# Neural-network predictions for known or invented materials (not calculations)

formula & symmetry & case & theory & remark & result \\
\hline
ZnO & P63mc & Mg on Zn's site, in the growth that favours it most & ML-r²SCAN with HSE06 band edges & further charges may be stable & defect formation energy with E$_F$ halfway between the VBM and CBM 0.16 eV \\
Os(0001)/ML Bi$_2$Se$_3$ junction & - & - & ML-r²SCAN+rVV10 & - & W$_{ad}$ (unrelaxed) 2.55 J/m^2 \\
amorphous B$_{81}$Fe$_{15}$N$_4$ & - & - & ML-r²SCAN & a learned potential made the glass & density (d) 5.27 g/cm^3 \\
tetragonal Ta-Mn-Ni compound Ta$_4$MnNi & I422 & - & ML-r²SCAN & - & bulk modulus 211 GPa \\
Fm-3m Li2S(111) on Cmce P(010) & - & - & ML-r²SCAN+rVV10 & this method failed a lab check & work of separation W$_{sep}$ 0.32 J/m^2 \\
tetragonal Al$_4$GeAs$_2$Se & P$\bar{4}$2m & - & ML-r²SCAN & - & r2SCAN-BTE orientationally averaged lattice thermal conductivity at room temperature in the isotopically pure limit 45 W/m·K \\
InCrMoO6 & Pna21 & (210) surface & ML-r²SCAN+U & - & surface energy σ 1.12 J/m^2 \\
LiCaBr5 & Pnma & - & ML-HSEsol & without LO-TO splitting & highest optical phonon frequency at Γ 305 cm⁻¹ \\
CuPd(110) on HfC(110) (rock salt structure) & - & - & ML-r²SCAN+rVV10 & this method failed a lab check & work of separation W$_{sep}$ 4.01 J/m^2 \\
LaIr$_5$/AlGaSb$_2$(110) Schottky junction & - & - & ML-r²SCAN & - & interfacial energy γ -0.61 J/m^2 \\
amorphous Ge27Ga52S21 & - & - & ML-r²SCAN+D3 & a learned potential made the glass & formation energy -0.33 eV per atom \\
Al9Co2Si24Ni & Pm-3m & - & ML-r²SCAN, quasi-harmonic to first order & - & direction-averaged linear expansion coefficient α$_L$(300 K) computed with the r2SCAN functional 7.0 ppm/°C \\